None of the values below was calculated or measured; each is a machine-learned estimate of what the named method would yield. Some random noise has been added.

What does ML-DFT-HSE06 give for the binding energy for neutral pair from neutral constituents (> 0 is attractive) of the Ba-F pair (Ba_W–F_Se) in 2H-tungsten diselenide (P63/mmc)? about 3.22 eV.
For the binding energy (positive if they attract) (between neutral defects) for a pair made of Co in an interstitial position and W in an interstitial position (Co_i–W_i) in cassiterite (tin(IV) oxide), the ML-DFT-HSE06 value is -0.13 eV.
The ML-DFT-HSE06 data give the association energy (> 0 is attractive) for neutral defects for a vacancy of Zn next to Ag on Zn's site in ZnTe (F-43m) as 0.3 eV.
The predicted binding energy (neutral defects, isolated defects minus complex) for Cl on As's site next to Na on B's site in cubic BAs (F-43m), using ML-DFT-HSE06, is 3.5 eV.
According to ML-DFT-HSE06, the binding energy (positive if they attract) (between neutral defects) for a C interstitial complexed with Zr replacing Ce in ceria (ceric oxide) equals 2.9 eV.
According to ML-DFT-HSE06, the binding energy (positive if they attract) (between neutral defects) for the (Sb_{F}–Mn_{i}) defect complex in cubic CaF2 equals 4.58 eV.
For a system consisting of Sr on B's site next to vanadium on B's site in BN (F-43m), the ML-DFT-HSE06 binding energy (positive if they attract) (between neutral defects) is about 4.27 eV.
Evaluating the binding energy (positive means attraction) for neutral pair from neutral constituents for the vacancy–Hf complex (VZn–HfZn) in ZnSe with ML-DFT-HSE06 gives 3.1 eV.
Within the ML-DFT-HSE06 approximation, the binding energy of the complex (neutral pair from neutral constituents, positive means attraction) for Sc on Zn's site next to interstitial Nb in ZnTe (F-43m) takes the value 0.9 eV.
The ML-DFT-HSE06 data give the association energy for neutral defects (positive if bound) for the vacancy-Bi pair (V_{Zn}–Bi_{O}) in monoclinic IGZO (InGaZnO₄) (P2/m, no. 10, an ordered alloy) as 5.3 eV.
Estimated binding energy (positive if they attract) (between neutral defects) for C on O's site next to Sn on Ce's site in ceria (CeO2) (Fm-3m) (ML-DFT-HSE06): about 2.0 eV.
For a complex of bismuth on the selenium site and nickel at an interstitial site in 2H-tungsten diselenide, the ML-DFT-HSE06 binding energy (positive if they attract) (between neutral defects) is 1.1 eV.
At the ML-DFT-HSE06 level, the binding energy for neutral pair from neutral constituents (> 0 is attractive) for the V_C–Ni_Si center in 3C-SiC is about 3.9 eV.
Note that the ML-DFT-HSE06 complex binding energy (neutral pair from neutral constituents, positive if bound) for the Cr_Zn–Hf_i center in cubic zinc sulfide is about 1.68 eV.
If ML-DFT-HSE06 is used for the complex formed by Ag in an interstitial position and Ag in an interstitial position in Si₂N₂O (Cmc2₁, #36), the resulting pairing energy (positive = bound) for neutral pair from neutral constituents is 0.54 eV.
ML-DFT-HSE06 | Si on Zr's site next to interstitial Hf in monoclinic ZrO2 (P21/c) | pairing energy for neutral pair from neutral constituents (positive if bound) | 3.0 eV
Checked the ML-DFT-HSE06 E$_b$ for neutral defects (positive = bound) for Cl on Te's site next to interstitial F in zinc-blende CdTe (F-43m) and got about 1.9 eV.
Within the ML-DFT-HSE06 approximation, the defect-pair binding energy (all species neutral, positive for attraction) for the nearest-neighbour pair of rhenium at a site normally held by Mo and tantalum occupying one Mo site in ML MoSe2 takes the value about 0.7 eV.
